Surrogate-model predictions

{"formula": "Fm-3m Na2O(111) on P-3m1 La2O3(01-11)", "xc": "estimated r2SCAN+rVV10", "work per unit area to separate the interface into two free surfaces [J/m^2]": 0.71}
{"formula": "pyrochlore Bi2Ir2O7(100)/rutile-type IrO2(110) junction", "xc": "estimated r2SCAN+rVV10", "work per unit area to separate the interface into two free surfaces [J/m^2]": 1.83}
{"formula": "tetragonal FePt(001)/Pu2C3-type Y2C3(100) junction", "xc": "estimated r2SCAN+rVV10", "work per unit area to separate the interface into two free surfaces [J/m^2]": 2.69}
{"formula": "orthorhombic FeP2(001)/SiO2(101) [P4_12_12] junction", "xc": "estimated r2SCAN+rVV10", "work per unit area to separate the interface into two free surfaces [J/m^2]": 1.72}